Estimates, from a fitted model

Columns: ML-estimated energy gap [eV]; ML-estimated static dielectric constant; ML-estimated coefficient of thermal conductivity [W/(m K)]; ML-estimated melting point T_m [kelvin]; ML-estimated bulk modulus [GPa]
Sr₂AlBiS₅ (strontium aluminum bismuth sulfide) (No. 36): 2.3 23.4 0.71 1321 49.3
In₀.₉₇Al₀.₀₃HO₂: 3.8 13.5 4.6 1459 117
EuK₄S₃ (europium potassium sulfide): 2.0 7.7 2.2 1337 23.4
Mg₁.₀₇Al₁.₈₄Fe₀.₁O₄ (magnesium aluminum iron oxide): 4.9 8.4 11 2127 192
TiCuTe₂ (titanium copper telluride): 0.37 20.4 1.8 1193 44.5
CaCd₁.₉₈Zn₀.₀₂As₂ (calcium cadmium zinc arsenide): 0.9 20.8 2.5 1344 56
Na₃Pt₃C₃N₇: 2.4 9.0 4.5 912 42.6
NO₂PSr: 5.8 10.4 2.7 1578 79
CdGeSe₃: 2.0 11.9 1.0 965 36.6
RbYSiS4: 3.6 9.8 1.3 1352 26.9
Cu₁.₇₇Ni₀.₂₃O (copper nickel oxide): 2.4 7.8 3.7 1445 118
K2Mo1.92W0.08Se2O11: 3.3 12.5 1.4 912 34.1
Na₂SnGa₂Se₀.₄₈S₅.₅₂: 2.7 8.4 1.2 966 25.4
AgAlGeS4: 3.1 8.2 0.8 1111 41.9
BeAg2GeSe4 (I-4): 2.0 10.0 0.65 1081 57
Rb2LiDy0.5Sr0.5Br6: 5.6 7.9 0.43 888 16.5